Surrogate-model predictions

## monoclinic HfO2 in P21/c, Cu on Hf's site next to P on O's site
ML-predicted DFT-HSE06 results
remark: shallow levels aren't counted
transition level above valence band (0/-2): 3.3 eV